Machine-learning estimates, not calculations

With ML-estimated r2SCAN+rVV10, we obtain for the hexagonal Sc5Ge3(10-10)/δ-ZnCl2(100) interface (remark: this method failed a lab check: work of separation) an interfacial work of separation of 2.28 J/m^2. With ML-estimated r2SCAN+rVV10, we obtain for the hexagonal MgTe(10-10)/monoclinic CaGa4O7(20-1) interface an interfacial work of separation of 1.38 J/m^2. With ML-estimated r2SCAN+rVV10, we obtain for the tetragonal Ba2ZnN2(001)/tetragonal GeO2(100) interface an interfacial work of separation of 0.97 J/m^2. Calculations on the C15 PrMg2(111)/hexagonal Ru(10-10) interface with ML-estimated r2SCAN+rVV10 yield an interfacial work of separation of 3.88 J/m^2. With ML-estimated r2SCAN+rVV10, we obtain for the trigonal Zr5Te6(10-11)/cubic InP(110) interface (remark: this method failed a lab check: work of separation) an interfacial work of separation of 0.81 J/m^2. With ML-estimated r2SCAN+rVV10, we obtain for the tetragonal NbTe4(100)/orthorhombic Nb3B4(001) interface an interfacial work of separation of 2.61 J/m^2. Calculations on the cubic V3Sn(110)/tetragonal InBi(001) interface with ML-estimated r2SCAN+rVV10 yield an interfacial work of separation of 2.92 J/m^2. With ML-estimated r2SCAN+rVV10, we obtain for the L10 MnPt(101)/TiO2(101) (P4_2/mnm) interface (remark: this method failed a lab check: work of separation) an interfacial work of separation of 1.78 J/m^2.